Machine-learning estimates, not calculations

R-3m PtCoO2(0001) on P-3m1 HfSe2(0001) by ML-predicted r2SCAN+rVV10 (remark: this method failed a lab check: work of separation) => work of separation 2.18 J/m²